# Estimates from a network trained on simulations (not simulated directly)

Formula  Functional  Remark  Hole barrier from the first layer into the second [eV]
In0.5Ga0.5Sb/In0.875Al0.125P on GaAs(001)  ML-HSE06 with spin–orbit coupling  this method failed a lab check  1.68
Hg0.1875Cd0.25Mg0.5625Te/MgTe on MgTe(001)  ML-HSE06 with spin–orbit coupling  this method failed a lab check  0.45